ML-r2SCAN+rVV10 predicts that orthorhombic ordered YAl0.125Ga0.875Te3 (Pnn2, No. 34) (at 300 kelvin) has a κ_lat without phonon-isotope scattering of 1.03 W/m-K.